Estimates for ideal, clean interfaces

Calculations on the Cu (001)/AlF3 (11−20) interface with surrogate r2SCAN+rVV10 (remark: this method failed a lab check: a work of adhesion's change between two substrates) yield an interface separation energy of 0.31 J m⁻².

With surrogate r2SCAN+rVV10, we obtain for Hf3Te2 (001) on SrZn2P2 (10-11) (remark: this method failed a lab check: work of separation) a work of separation per unit area of 0.38 J m⁻².

Calculations on I4/mcm Zr2Si(101) on F-43m NiMnSb(100) with surrogate r2SCAN+rVV10 yield a work of separation per unit area of 3.54 J m⁻².

Calculations on Fm-3m VH2(111) on Pna21 CdP2(110) with surrogate r2SCAN+rVV10 (remark: this method failed a lab check: work of separation) yield a work of separation per unit area of 0.77 J m⁻².

With surrogate r2SCAN+rVV10, we obtain for CuInSe2 (101) on MgI2 (0001) a work of separation per unit area of 0.16 J m⁻².

Calculations on Ca3VN3 (001) on hexagonal BN (0001) with surrogate r2SCAN+rVV10 yield a work of separation per unit area of 0.39 J m⁻².

With surrogate r2SCAN+rVV10, we obtain for Ti2O3 (11-20) on Li (110) a work of separation per unit area of 1.38 J m⁻².

With surrogate r2SCAN+rVV10, we obtain for PdGe (111) on MgAg (110) a work of separation per unit area of 2.19 J m⁻².

With surrogate r2SCAN+rVV10, we obtain for V (110) on BaBiO3 (10-1) (remark: this method failed a lab check: work of separation) a work of separation per unit area of 4.49 J m⁻².

Calculations on Pd3B (001) on Hf2Te (001) with surrogate r2SCAN+rVV10 yield a work of separation per unit area of 2.03 J m⁻².

With surrogate r2SCAN+rVV10, we obtain for Ce(111) on Re-ended ReB2(0001) (rhenium diboride structure) (remark: this method has passed no lab check, and failed one on pairs that react) an interface separation energy of 3.95 J m⁻².

Calculations on RuO2 (110) on Dy2O2Te (101) with surrogate r2SCAN+rVV10 (remark: this method failed a lab check: work of separation) yield a work of separation per unit area of 1.83 J m⁻².